These calculated values have been blurred a little, so none is exact

The Hf monovacancy with one F atom in place of a host O atom as its nearest neighbour in m-HfO2 was studied in approximate HSE06 (remark: the host may rearrange around F_O–v_Hf(-1)), where its -1/-3 thermodynamic level below the CBM equals 4.02 eV.
Within approximate r2SCAN, the +2 state of Ta atom at an interstitial site in bulk hexagonal BN (unpaired electrons: 3) is found to have a migration barrier (within the (0 0 1) plane) of 1.82 eV.